Estimated by a model fitted to DFT

{"formula": "R-3m Sb(0001) on P-3m1 BaMg2Bi2(0001)", "xc": "surrogate r2SCAN+rVV10", "remark": "this method failed a lab check: work of separation", "work of separation [J/m²]": 0.4}
{"formula": "hexagonal WSe₂ (0001) on monoclinic CaGa₄O₇ (201̄)", "xc": "surrogate r2SCAN+rVV10", "work of separation [J/m²]": 0.3}
{"formula": "monoclinic NdCuS₂ (001) on cubic Ca₃SnO (110)", "xc": "surrogate r2SCAN+rVV10", "work of separation [J/m²]": 1}
{"formula": "Cmcm BaPd(010) on P4/mmm MnPt(110)", "xc": "surrogate r2SCAN+rVV10", "work of separation [J/m²]": 1.7}